Estimates, from a fitted model

Each compound, then its ML-estimated transverse speed of sound [km/s]
Cu₀.₁₄Ag₀.₈₆InTe₂ (I-42d) is 1.56
CaGaGeN₃ (P2₁) is 3.99
Al4O (R-3m) is 4.10
SiC1.017B0.009Ta0.006 is 7.4
TlSeBr₅ is 1.17
Co₂V is 3.26
BaNa₃AgSbAs is 2.04
NbFeO is 3.65
Cd₃Cr₂(GeS₄)₃ is 2.41
Sr4GeP4 is 2.73
Zn15As4Sb6 is 1.96
Ge₀.₀₄Si₀.₉₆C₁.₀₁₇B₀.₀₁₅ is 7.4
F₂ is 1.38
Ba₃AlGaN₄ is 2.52
Sc3RuCo4 is 2.86
Fe₂S₃ is 2.91
Cu0.13Ag0.87InTe2 is 1.56
Ba0.92Ni4Sb6.62Sn5.38 is 2.44
Cl4Pd is 1.53
LuPd₀.₉₉Co₀.₀₁Sb is 2.20
Cu₂TiO₄ is 3.17
Co(NHfS)₂ is 2.88
Nd₂CTe is 2.42
NaNdSe₂O₆ (C2/c) is 2.30